RaSr2CaW2O13 [Cm] by ML-DFT-r2SCAN → low-frequency dielectric constant 12.4
AgCuHfSe3 [Cmcm], (010) surface, from the bulk band edges by ML-DFT-r2SCAN → ionization potential 4.48 eV
ScPaS4 [R-3m], neutral Pa vacancy, Pa-rich by ML-r2SCAN+rVV10 → defect formation enthalpy ΔHf 8.98 eV
K7Na8CaBi8Pt7Rh [P-1] by ML-r2SCAN+rVV10 → electron effective mass 0.41 mₑ